Surrogate-model predictions

C on Hf's site next to interstitial Li in HfO2 in Pca21 was studied in ML-predicted HSE06 (remark: shallow levels aren't counted), where its (+4/+3) charge transition level above the VBM equals 0.37 eV. The (C$_\text{Te}$ + C$_\text{Cd}$) complex in CdTe (cadmium telluride) was studied in surrogate HSE06, where its binding energy E$_b$ for C$_\text{Cd}^{+2}$ + C$_\text{Te}^{0}$ → (C$_\text{Cd}$–C$_\text{Te}$)$^{+2}$ (energy released on pairing) equals 0.94 eV. The (Fe$_\text{i}$ + Li$_\text{Zn}$) complex in ZnO (zinc oxide) was studied in estimated HSE06, where its binding energy E$_b$ for Li$_\text{Zn}^{-1}$ + Fe$_\text{i}^{+3}$ → (Li$_\text{Zn}$–Fe$_\text{i}$)$^{+2}$ (energy released on pairing) equals 2.44 eV. A vacancy of Si next to interstitial Be in alpha-quartz SiO2 in P3221 was studied in estimated HSE06 (remark: shallow levels aren't counted), where its (−2/−3) charge transition level above the VBM equals 7.24 eV. Within ML-predicted HSE06, N on O's site next to P on O's site in InGaZnO4 in P2/m (an ordered alloy) is found to have a binding energy E$_b$ for E$_F$ at the VBM (energy released on pairing) of -2.67 eV. Within ML-estimated r2SCAN, diffusion of interstitial C in cuprite copper(I) oxide (net charge +4) is found to have a migration barrier of 1.17 eV. The (Li$_\text{i}$ + Be$_\text{Zn}$) complex in ZnSe (zinc selenide) was studied in ML-HSE06, where its binding energy E$_b$ for E$_F$ at the VBM (energy released on pairing) equals 0.06 eV. Within ML-estimated HSE06, the (Cr$_\text{i}$ + V$_\text{O}$) complex in α-quartz germania in P3$_1$21 (remark: shallow levels aren't counted) is found to have a (+1/0) charge transition level above the VBM of 4.23 eV. W migration by the interstitial mechanism in ZrO2 in P42/nmc (tetragonal, charge +2) was studied in ML-predicted r2SCAN, where its migration barrier equals 2.22 eV. As on Al's site next to As on O's site in alpha-Al2O3 in R-3c was studied in estimated HSE06, where its binding energy E$_b$ for As$_\text{Al}^{+2}$ + As$_\text{O}^{+3}$ → (As$_\text{Al}$–As$_\text{O}$)$^{+5}$ (energy released on pairing) equals -0.96 eV. Within ML-HSE06, diffusion of interstitial Pt in orthorhombic yttrium fluoride (doubly positive) is found to have a migration barrier of 1.98 eV. The (Ni$_\text{Hf}$ + Be$_\text{Hf}$) complex in hafnon (hafnium silicate) was studied in ML-estimated HSE06, where its binding energy E$_b$ for Be$_\text{Hf}^{-2}$ + Ni$_\text{Hf}^{-3}$ → (Be$_\text{Hf}$–Ni$_\text{Hf}$)$^{-5}$ (energy released on pairing) equals -1.34 eV.